Compound  Space group  Method  Young's modulus (Y) [GPa]
MgSnPtAl2  Imm2  ML-r2SCAN  99
manganese fluosilicate  P-1  ML-r2SCAN+U  57
Ca2Nb4Al6Cu3Pd4  Pm  ML-PBEsol  156
NiZrIn  P63/mmc  ML-r2SCAN  146
CsTi9C4N2O6  P21/m  ML-r2SCAN+U  106
Co5PtIn2  Amm2  ML-r2SCAN  140
Y2NiSi3  P-3  ML-r2SCAN  172
Fe2La  I4/mcm  ML-r2SCAN  56
Ti22Sn7S3O8  P4/mmm  ML-r2SCAN  149
Sn3Rh2Ge4  C2/m  ML-r2SCAN  100
Zr3Se4H4  P21/m  ML-r2SCAN  88
Hf4Co5Zn  P4/mmm  ML-PBEsol  203
Ba3Mn2HfO9  P-3m1  ML-r2SCAN+U  278
PdPtAuC  P4mm  ML-r2SCAN  127
V3MoOs4N4  P4/nmm  ML-PBEsol  528
Sc2InAlTe6  Pmn21  ML-r2SCAN  33.6